These calculated values have been blurred a little, so none is exact

| compound | space group | case | theory | remark | result |
|---|---|---|---|---|---|
| HfZrO4 | Pc | N occupying one O site paired with the N_O substitutional defect at nearest-neighbour distance, an ordered alloy | approximate HSE06 | - | ε(+2/+1) − E_V 1.61 eV |
| α-Al2O3 | - | N on the O site beside Ca replacing an Al atom | approximate HSE06 | - | binding energy associated with Ca_Al(-1) + N_O(-1) → Ca_Al–N_O(-2) -1.2 eV |
| Y2O3 | Ia-3 | +4 state of interstitial Hf, bixbyite | approximate r2SCAN | r2SCAN's barrier changed by -0.49 eV from the smaller supercell to the larger, so it may not be converged in the cell's size; In r2SCAN a form with the displaced host atom further from the guest, or the host further rearranged, lies up to 0.4 eV below the lowest compact form | long-range migration barrier (in all three dimensions) 1.77 eV |
| m-HfO2 | - | substitutional Ba on the Hf sublattice next to a V_O vacancy | approximate HSE06 | - | stabilization energy of the pair in Ba_Hf(-2) + v_O(-1) → Ba_Hf–v_O(-3) 0.33 eV |
| WC-type TaN | - | substitutional Mn on the Ta sublattice diffusing with a Ta vacancy | approximate r2SCAN | - | activation energy for migration (within the (0 0 1) plane) 3.48 eV |
| bulk hexagonal BN | - | O_N-V_B complex | approximate HSE06 | - | -1/-2 level relative to the VBM 3.97 eV |
| silicon | - | S on Si's site next to interstitial Ni | approximate HSE06 | S_Si–Ni_i(-1) has rearranged away from the named sites | CBM-referenced depth of ε(0/-1) -0.16 eV |
| β-Ga2O3 | C2/m | C on the O site paired with Ti in place of one Ga atom | approximate HSE06 | C_O–Ti_Ga(+6) has rearranged away from the named sites; C_O–Ti_Ga(+6) may not be converged; the host may rearrange around C_O–Ti_Ga(+5); C_O–Ti_Ga(+5) may not be converged; the host may rearrange around C_O–Ti_Ga(+6) | (+6/+5) level measured from the valence band maximum 1.45 eV |